V2Mg3Ga3 (R3m) by ML-r²SCAN => Im ε_inter at ħω = 5 eV 10